These calculated values have been blurred a little, so none is exact

{"compound": "carbon (C)", "space_group": "Fd-3m, no. 227", "system": "vanadium interstitial migration, diamond-cubic, q = +1", "method": "approximate r2SCAN", "E_m (3D) [eV]": 3.22}
{"compound": "gallium arsenide (GaAs)", "space_group": "F-43m, no. 216", "system": "iron interstitial migration, zinc-blende, q = +1, unpaired electrons: 3", "method": "approximate r2SCAN", "remark": "The search reached its limit of time before it had tried every likely hop, so a lower path is likelier than usual", "E_m (3D) [eV]": 0.72}